Neural-network predictions for materials that may not exist:

Ge5H7N3O4 (space group P-1)
functional: ML-r²SCAN + spin-orbit coupling
r2SCAN-calculated gap including spin-orbit effects: 3.39 eV

MoRu6Al5 (space group Immm)
functional: ML-r2SCAN
interband contribution to ε2 at 0.75 eV: 29.8

BaBi4Ti4O15 (barium bismuth titanate) (space group C2/c)
functional: ML-r²SCAN shifted to the HSE06 gap + spin-orbit coupling
estimated absorption edge offset above Eg: 0.364 eV

Nb2RhZn6 (space group C2/m)
functional: ML-r2SCAN
electronic density of states at the Fermi level N(EF): 0.393 per eV per atom

trigonal Ag2F(01-11)/cubic GaP(100) stack
functional: ML-r²SCAN+rVV10
dipole-induced potential shift at the interface: -0.30 eV

K6FeSe4 (space group P6_3mc), at a temperature of 300 K
functional: ML-r²SCAN+rVV10
isochoric heat capacity Cv: 1.27 MJ/(m³ K)

CuTi6C4 (space group Cmcm)
functional: ML-r2SCAN
interband contribution to ε2 at 2 eV: 14.3

Ni7As14P2Pd (space group P4/nmm)
functional: ML-r2SCAN
lowest principal unscreened plasma frequency: 2.57 eV

Ag2ZnBr4 (space group Fd-3m)
functional: ML-r2SCAN
Debye characteristic temperature from the first moment of the phonon spectrum: 182 K

Mo3TaIr12 (space group P4/mmm)
functional: ML-r2SCAN
root mean square (RMS) electron velocity on the Fermi surface: 5.56 ×10⁵ m/s

Ga4N3P (space group P-43m), Nd_{Ga} defect, in the growth limit that most favours this defect
functional: ML-r²SCAN with HSE06 band edges
remark: further charges may be stable
formation energy (charge +1, Fermi level at VBM): 2.72 eV

FePd2Sn (space group Fm-3m), V_{Fe}^{×} defect, Fe-rich limit
functional: ML-r2SCAN
formation energy before relaxation: 0.58 eV